Estimates, from a fitted model

Columns: ML-estimated optical refractive index; ML-estimated band gap [eV]; ML-estimated thermal conductivity [W/(m K)]
BaH6C4O6: 1.59 5.2 1.51
Na₂₂Cu₅As₄O₂₆: 1.67 2.3 2.38
ErSi₂HS₆: 2.24 3.2 1.45
rhombohedral TmScO₃ (R3̄c): 2.05 5.9 3.38
CaFeSbO₅: 1.99 2.3 5.3
Sr₃Ga₂(OH)₁₂: 1.63 5.3 1.49
SrLa2Dy2O7: 2.02 5.2 1.48
ZrTiS₄: 3.84 1.0 4.21
Ca₀.₃₅Sr₀.₀₈₂₅Mg₀.₂₄₇₅Ba₀.₃₂F₂: 1.46 10.0 1.61
Mg2W3O8: 2.45 1.7 7.5
Mo₀.₀₁Cr₁.₉₉O₃: 2.48 3.2 13.4
LiSmO₂: 1.95 5.4 2.80
InSi₂HO₆: 1.67 5.5 4.76
Ba2GeO4: 1.84 5.1 2.17
Sr₂Ce₃Al₂O₁₁: 2.09 3.2 3.86
Hg₃Te₂F₂: 2.86 2.2 0.53
CsBaPO₄: 1.67 6.9 1.35
Eu₆GeO₁₁: 2.11 3.1 3.28
F₂: 1.41 6.1 2.33
Cu₈C₃S₂Cl₆O₁₇: 1.84 2.5 1.96
Cs₈PtO₆: 1.98 1.5 0.74
Co0.88Zn0.12Fe2O4: 2.41 1.8 7.4
trigonal CsPdGaF₆ (P3̄1c): 1.52 3.0 1.76
Ce₀.₃Nd₀.₇O₁.₈₅: 2.16 3.1 3.55
RbTaTeS₆: 2.46 1.9 0.94
H2Se: 1.84 4.2 4.19
K₃MgC₂ClO₆: 1.53 6.3 1.38
SrTiF6: 1.52 5.7 2.02
ZnGeSb₂: 3.72 0.54 7.4
P213 Ag2Mg2O12S3: 1.64 5.2 1.67
Zr₀.₅Y₀.₅O₁.₈₉₃: 2.02 4.8 2.32
S0.02Te0.98: 4.99 0.39 1.59